Machine-learning estimates, not calculations

At the ML-estimated HSE06 level, Sn in place of one Si atom beside a H_Si substitution in 4H-SiC shows a binding energy (positive if they attract) (H_Si(-3) + Sn_Si(0) → H_Si–Sn_Si(-3)) of 0.47 eV.
According to ML-predicted HSE06, an As atom occupying an O site next to Mg in place of one Al atom in theta-Al2O3 (remark: shallow levels aren't counted) has a transition level above valence band (-1/-2) of 4.03 eV.
At the ML-HSE06 level, tantalum migration by the interstitial mechanism in GaP (F-43m) (zinc-blende, charge +1) shows a migration enthalpy of 1.5 eV.
At the ML-estimated HSE06 level, the Fe_Hf-Na_Zr pair in Hf0.5Zr0.5O2 in hafnia's polar orthorhombic form, with Hf and Zr in alternate (001) planes shows a fixed-charge binding energy for Fe_Hf(0) + Na_Zr(-1) → Fe_Hf–Na_Zr(-1) of 0.7 eV.
According to estimated HSE06, interstitial Cl next to interstitial Na in diamond cubic Si (Fd-3m) has a binding energy, neutral complex from neutral partners of 0.6 eV.
According to ML-HSE06, a nearest-neighbor pair of a H_i interstitial and lutetium replacing a calcium atom in fluorite CaF2 (remark: shallow levels aren't counted) has a transition level for +2/0 relative to the VBM of 5.3 eV.
According to ML-HSE06, Sc occupying one Hf site and the Ni_i defect side by side in ferroelectric orthorhombic HfO2 has a neutral binding energy of 3.08 eV.
According to ML-estimated HSE06, the C_Si-Y_Si pair in α-quartz SiO2 (remark: shallow levels aren't counted) has an energy of the 0/-1 transition above the valence band top of 2.38 eV.